Estimates, from a fitted model

# ML-estimated band gap [electron volts]
BaNd2S4: 2.77
BiS0.92Se0.08Br: 1.84
Sb1.78MnBi0.22Te4: 0.17
EuYV2O8 (europium yttrium vanadium oxide) (I41/amd, tetragonal): 3.15
NdSc2SmO6 (neodymium scandium samarium oxide): 5.34
Sr1.32Ca0.68BBrN2: 3.74
Se0.02Te0.98: 0.35
Sb0.47Bi0.53SeI: 1.41
Mn0.01Hg7.49As4Cl6: 1.75
Ge0.94In0.06O2: 4.57
K3Bi0.98Sb1.02Br9: 2.34
TmV2FeO8: 1.95
Rb2HgBi2S5 (rubidium mercury bismuth sulfide): 1.71
Al0.1Cr0.9HO2: 3.21
HgAl2Te2Se2: 2.02
TaK0.7Cu2.3Se4 (tantalum potassium copper selenide): 2.29